ML-r²SCAN+rVV10 gives molybdenum oxide tetrafluoride in #79 an estimated least direct gap slope with log volume of 0.8 eV.
ML-r²SCAN+rVV10 gives C$_{4}$H$_{10}$N$_{4}$O$_{2}$ in #15 an estimated least direct gap slope with log volume of 0.8 eV.
ML-r²SCAN+rVV10 predicts that RbTlY$_{2}$S$_{4}$ in #187 has an estimated least direct gap slope with log volume of 2.1 eV.
ML-r²SCAN+rVV10 predicts that Nd2Te5O13 in P-1 (remark: 4f levels left out) has an estimated least direct gap slope with log volume of 1.8 eV.
ML-r²SCAN+rVV10 gives Ga$_{6}$Sn$_{4}$GeTe$_{20}$ in #115 an estimated least direct gap slope with log volume of 1.5 eV.
ML-r²SCAN predicts that Ca$_{3}$MgTi$_{2}$O$_{8}$ in #14 has an estimated least direct gap slope with log volume of -1.3 eV.
ML-r²SCAN predicts that Nd$_{4}$Ge$_{3}$S$_{12}$ in #161 (remark: 4f levels left out) has an estimated least direct gap slope with log volume of -0.2 eV.
ML-r²SCAN gives CaAsS$_{3}$ in #14 an estimated least direct gap slope with log volume of 0.1 eV.
ML-r²SCAN gives Hf$_{3}$Ni$_{3}$Sb$_{4}$ in #220 an estimated least direct gap slope with log volume of -1.1 eV.
ML-r²SCAN+rVV10 gives C$_{23}$H$_{22}$BrN$_{3}$O$_{3}$ in #1 an estimated least direct gap slope with log volume of 0.8 eV.
ML-r²SCAN predicts that KCd(OSnN)3 in Pnma has an estimated least direct gap slope with log volume of -4.3 eV.
ML-r²SCAN gives Sr2SiTiO6 in I4/m an estimated least direct gap slope with log volume of -3.3 eV.
ML-r²SCAN+rVV10 gives Ba$_{5}$OTe$_{4}$ in #79 an estimated least direct gap slope with log volume of 1.9 eV.
ML-r²SCAN predicts that calcium nitride chloride in #166 has an estimated least direct gap slope with log volume of 1.9 eV.
ML-r²SCAN gives AuIrSe$_{4}$ in #10 an estimated least direct gap slope with log volume of 1.5 eV.
ML-r²SCAN+rVV10 predicts that RbP$_{2}$H$_{8}$C$_{16}$Cl$_{7}$O$_{3}$ in #13 has an estimated least direct gap slope with log volume of 0.6 eV.
ML-r²SCAN+U gives Fe$_{5}$Mn$_{2}$O$_{2}$(SbO$_{4}$)$_{4}$ in #5 an estimated least direct gap slope with log volume of 0.9 eV.
ML-r²SCAN predicts that C10H18FN7STe in P-1 has an estimated least direct gap slope with log volume of 0.7 eV.
ML-r²SCAN predicts that Ba3Y4CdPd3O15 in Cmmm has an estimated least direct gap slope with log volume of -1.2 eV.
ML-r²SCAN+rVV10 predicts that RbSmZnTe$_{3}$ in #63 (remark: 4f levels left out) has an estimated least direct gap slope with log volume of 1.3 eV.
ML-r²SCAN+U predicts that BiVMn$_{2}$O$_{8}$ in #12 has an estimated least direct gap slope with log volume of -0.5 eV.
ML-r²SCAN+U gives Cs$_{4}$RbLiFe$_{2}$F$_{12}$ in #54 an estimated least direct gap slope with log volume of 0.5 eV.
ML-r²SCAN gives Y$_{4}$O$_{4}$S$_{3}$ in #38 an estimated least direct gap slope with log volume of -1.0 eV.
ML-r²SCAN predicts that K$_{2}$O$_{2}$H$_{2}$TeCl$_{4}$ in #36 has an estimated least direct gap slope with log volume of 0.7 eV.
ML-r²SCAN+U predicts that Ba$_{3}$Hf$_{2}$O$_{7}$ in #139 has an estimated least direct gap slope with log volume of -0.3 eV.
ML-r²SCAN gives BaZrO2Te in P4mm an estimated least direct gap slope with log volume of -1.9 eV.
ML-r²SCAN predicts that lanthanum trifluoride in #62 has an estimated least direct gap slope with log volume of -4.5 eV.
ML-r²SCAN gives LN in #63 an estimated least direct gap slope with log volume of -1.8 eV.
ML-r²SCAN+rVV10 predicts that C12H11N3O in P21 has an estimated least direct gap slope with log volume of 1.0 eV.
ML-r²SCAN+U predicts that Sr7Mg6Cu3O18 in P1 has an estimated least direct gap slope with log volume of 0.6 eV.
ML-r²SCAN predicts that YCuH$_{4}$ in #7 has an estimated least direct gap slope with log volume of 1.0 eV.
ML-r²SCAN+rVV10 gives C$_{8}$H$_{14}$N$_{2}$O$_{9}$Ca in #15 an estimated least direct gap slope with log volume of 0.9 eV.